Calculated results with some random noise added

Crystal & Symmetry & Case & Theory & Remark & Energy barrier for diffusion (excluding formation) (along [1 0 1]) [eV] \\
\hline
HfO2 & P21/c & W on interstitial sites in the +2 charge state, monoclinic & approximate r2SCAN & The program warned of excitonic_instability at the lowest form or on the highest hop, so an electronic state may not be the lowest; At the highest saddle the closed shell isn't the lowest electronic state; If the spin changes on the way, to 2 unpaired electrons, the barrier in r2SCAN could be as low as 2.65 eV; If the spin changes on the way, to 2 unpaired electrons, the barrier in HSE06 could be as low as 2.78 eV & 3.12 \\